Surrogate-model predictions

Task: estimate the ML-predicted HSE06 result for Cl on C's site next to Ti on Si's site in 4H-SiC [P63mc].
Answer: fixed-charge binding energy for Cl_C(+1) + Ti_Si(0) → Cl_C–Ti_Si(+1) 1.56 eV